A fitted model's guesses for real and hypothetical materials (not first-principles results).

With ML-r²SCAN+rVV10, we obtain for RbKAgBi (Ama2) a formation energy from the elements of -0.38 eV per atom. With ML-r²SCAN+rVV10 with HSE06 band edges, we obtain for P63/mmc MoTe2(0001) on I-42d MgGeP2(001) a valence band step from the substrate to the film of 0.25 eV. With ML-DFT-HSE06, we obtain for monoclinic CuCaP2Te6 (C2, no. 5) an estimated bandgap energy of 0.27 eV. Calculations on tetragonal TlAlS2 (I4/mcm, no. 140) with ML-DFT-HSE06 yield a clamped-ion dielectric permittivity ε(∞) of 6.41. With ML-r²SCAN+U+rVV10, we obtain for orthorhombic Cs2CoBr5 (Pmmm, no. 47) a formation energy from the elements of -1.25 eV per atom. Calculations on orthorhombic Al7In2Cu22Ni7Rh3 (Pmmn, no. 59) with ML-DFT-r2SCAN yield a shear elastic modulus of 63 GPa. With ML-r²SCAN+rVV10, we obtain for tetragonal Rb6Mg2U3Zn4Se18 (I-42m, no. 121) an effective mass of holes of 2.50 mₑ. Calculations on an YH2/Ge(100) Schottky contact with ML-DFT-r2SCAN yield an interface energy per unit area of 0.15 J/m2. With ML-DFT-r2SCAN, we obtain for Ga3Y deposited on HfO2 (remark: a learned potential made the glass; this method failed a lab check) a metal gate effective work function of 3.47 eV. Calculations on the (010) surface of ScDyAl2O6 (Pmn21) with ML-DFT-r2SCAN (remark: 4f levels left out) yield an IP of 6.66 eV. Calculations on GaTe monolayer/Mg(0001) with ML-r²SCAN+rVV10 with HSE06 band edges (remark: this method failed a lab check) yield a φBn of 0.44 eV. With ML-r²SCAN+rVV10 with HSE06 band edges, we obtain for GaTe monolayer/Pb(111) (remark: this method failed a lab check) a φBn of 0.44 eV.